magnesium gallium oxide Mg$_{4}$Ga$_{2}$O$_{7}$ (P2$_{1}$/c, monoclinic), neutral Ga vacancy, Ga-rich by ML-DFT (r2SCAN) → defect formation energy 8.3 eV
barium ruthenium oxide Ba$_{4}$RuO$_{6}$ (R-3c, rhombohedral), neutral O vacancy, O-rich by ML-DFT (r2SCAN) → defect formation energy 4.7 eV
rubidium tungsten oxide Rb$_{2}$WO$_{4}$ (Fd-3m, cubic), neutral O vacancy, O-rich by ML-hybrid DFT (HSE06) → defect formation energy 5.1 eV
strontium manganese tin oxide SrMnSnO$_{4}$ (Pnma, orthorhombic), neutral O vacancy, O-rich by ML-r2SCAN+U → defect formation energy 3.6 eV